Cu₃TaTe₄ (100)/CuGaSe₂ (110) interface by ML-r2SCAN+rVV10 with HSE06 band edges -> valence band step from CuGaSe₂ to Cu₃TaTe₄ 0.45 eV
amorphous Si–Ta–O (15.7 at.% Si, 15.1 at.% Ta and 69.2 at.% O) by ML-HSE06 (remark: a learned potential made the glass) -> estimated band gap Eg including band-tail states 5.08 eV
Cs₂BaP₂O₇ in P2₁/c, #14, neutral O-site vacancy (VO), O-rich by ML-r²SCAN -> ΔEf 4.67 eV
AgO₂ in P-3m1, #164, (01-11) face by ML-PBEsol -> E_vac − EF 6.02 eV
Pm-3m YPt3(111) on R3c LiNbO3(11-20) by ML-r2SCAN+rVV10 with HSE06 band edges (remark: this method failed a lab check) -> electron barrier height 1.04 eV
HfC on ZnO(000-1) by ML-r²SCAN -> γ_int -3.61 J/m2
gold (Au), dilute solid solution of niobium by ML-r²SCAN -> solution energy relative to the elemental solute 0.14 eV
Rb₂CrTe₄ in Pnma, #62, (010) face, from the bulk band edges by ML-HSE06 -> ionisation energy 4.83 eV
RbLi₂AsS₄ in I-42m, #121, As on the Li site (AsLi) by ML-r2SCAN with HSE06 band edges (remark: further charges may be stable) -> (+1/0) thermodynamic transition level above the valence band edge 1.56 eV
CaHgO₂ in P2₁/c, #14 by ML-r²SCAN -> CBM effective mass 0.74 m_0
CaHfS3 in R-3 by ML-DD-r2SCANH with spin-orbit coupling -> estimated band gap Eg 3.62 eV
AgMg₂BO₄ in I-42m, #121 by ML-r²SCAN -> hole effective mass mh* 2.87 m_0
Ta₂Pd₂Al₄Si₂Ge₉ in P-3m1, #164 by ML-r²SCAN -> shear modulus 52 GPa
Y₄GeSiS₂ in I-4m2, #119, paired Ge-on-S and S-on-Ge antisites, charge: 0 by ML-r²SCAN -> total energy change on exchanging the positions of two nearby atoms 0.33 eV
Ta₂Al₂Ni₉Pd₂ in Pnnm, #58 by ML-r²SCAN -> intrinsic resistivity at 300 K 30.4 μΩ-cm
KFeSe2 in Cmc21, at 300 K by ML-r²SCAN -> lattice thermal conductivity without isotope scattering 0.90 W/m-K
AlInCo₂Ni in Pm, #6 by ML-r²SCAN -> estimated band gap Eg 0.00 eV
film of FePt (001) on Cu₃TaTe₄ (110) by ML-r2SCAN+rVV10 (remark: this method failed a lab check) -> ideal work of separation (W_sep) 1.83 J/m2
MgTa2Co2 in P4/mbm by ML-r²SCAN -> Drude plasma energy ħΩ_p 2.36 eV
Sr₂Sn₂Te₅ in P-1, #2 by ML-r2SCAN+U+rVV10 -> E_f -0.95 eV/atom
nitrogen (N) in Cmce, #64, single vacancy (VN) by ML-r2SCAN+rVV10 with HSE06 band edges (remark: further charges may be stable) -> (0/-1) thermodynamic transition level above the valence band edge 4.37 eV
LaRuIn₄ in I-4m2, #119 by ML-r²SCAN -> E_f -0.32 eV/atom
SiCO4 in P21 by ML-GW (G0W0@r2SCAN) -> estimated band gap Eg 10.10 eV
scandium dichloride (ScCl₂) in Pnnm, #58, (010) face, from the bulk band edges by ML-r2SCAN+U -> ionisation energy 4.67 eV